Surrogate-model predictions for possibly hypothetical materials (not first-principles results)

ML-r2SCAN meta-GGA run on DyRbP2O7 (P21/c, #14) finished: shear modulus = 23.9 GPa
ML-r2SCAN meta-GGA run on glassy Co79P13Y8 (remark: a learned potential made the glass) finished: density = 7.75 g/cm³
ML-r2SCAN+rVV10 run on Ga12H10Br2MgN2 (P-1, #2) finished: formation energy = -0.21 eV/atom
ML-r2SCAN+rVV10 run on SiO2-K2O-P2O5 glass (molar ratio 70.1:20.1:9.7) (remark: a learned potential made the glass) finished: density = 2.29 g/cm³
ML-r2SCAN meta-GGA run on NaCl-type lutetium nitride finished: static dielectric constant = 73
ML-r2SCAN+rVV10 run on amorphous B oxynitride with 47% N (remark: a learned potential made the glass) finished: Young's modulus = 85 GPa
an ML model of the study of a defect (r2SCAN, against HSE06's band edges) run on copper germanium sulfide (Cc, #9), Be_i (remark: further charges may be stable) finished: defect's formation energy in mid-gap, under the growth that favours it = 2.66 eV
ML-r2SCAN+rVV10 run on Al3BeSiP5 (C222, #21), (011) surface plane finished: ionization potential = 5.71 eV
an ML model of a dielectric-dependent hybrid+SOC run on PbHfO3/KNb0.5Ta0.5O3 interface (substrate: PrScO3(001)) (remark: this method failed a lab check) finished: hole barrier from the first layer into the second = 0.78 eV
ML-r2SCAN meta-GGA run on Hg2Pt (P4/mmm, #123), (201) surface plane finished: work function = 4.46 eV
ML-HSE06 hybrid DFT run on lithium triniobate (Cmcm, #63), Mg_Li (remark: further charges may be stable) finished: transition level above valence band (+1/0) = 4.07 eV
ML-HSE06+SOC run on Ge0.90625Si0.09375/In0.5Al0.375Ga0.125P interface (substrate: GaAs(001)) (remark: this method failed a lab check) finished: electron barrier from the first layer into the second = 0.17 eV
ML-HSE06 hybrid DFT run on Po2Te3Se6S4 (Pc, #7) finished: estimated band gap = 1.35 eV
ML-HSE06 hybrid DFT run on Mo3GaSc2S11 (Pn-3m, #224) finished: estimated band gap = 0.06 eV
ML-HSE06 hybrid DFT run on C2Na6CdO6 (P21/c, #14), (001) surface plane, from the bulk band edges finished: ionization potential = 3.79 eV
ML-r2SCAN meta-GGA run on ZrSi/GaAs(100) Schottky junction finished: interface energy = 0.57 J/m²
ML-r2SCAN meta-GGA run on Ru2Mg (P63/mmc, #194), (11-22) surface plane finished: work function = 4.24 eV
ML-HSE06 hybrid DFT run on Ta9BaH3O25 (R3c, #161) finished: estimated band gap = 4.87 eV
ML-r2SCAN meta-GGA run on HWN2 (Imma, #74) finished: formation energy = -0.27 eV/atom
ML-r2SCAN meta-GGA run on TlSc3 (Pm-3m, #221) finished: estimated band gap = 0.00 eV
ML-r2SCAN meta-GGA run on Si0.79Ti0.11Y0.1ON0.64 glass (remark: a learned potential made the glass) finished: estimated gap with tail states = 2.13 eV
ML-r2SCAN meta-GGA run on Re in the Al matrix (T = 750 K) finished: free energy of segregation to grain boundaries = -0.29 eV
ML-PBEsol+SOC run on BiTl2Y2La (P2/c, #13) finished: resistivity at 300 K = 81 μΩ cm
ML-r2SCAN meta-GGA run on Sn3Zn13MgS2O15 (I-4, #82), V_Mg[0], Mg-rich finished: formation energy = 5.40 eV